# ML estimates for materials that may not exist

With ML-r2SCAN+rVV10 with HSE06 band edges, we obtain for S<sub>Ca</sub> in Ca<sub>3</sub>TeS<sub>2</sub> (space group Fdd2, no. 43) (remark: further charges may be stable) a transition level above valence band (0/-1) of 1.48 eV.
With ML-HSE06, we obtain for Si<sub>Al</sub> in Al<sub>4</sub>CO<sub>4</sub> (aluminum tetraoxycarbide) (space group Cmc2<sub>1</sub>, no. 36) (remark: further charges may be stable) a transition level above valence band (0/-1) of 4.99 eV.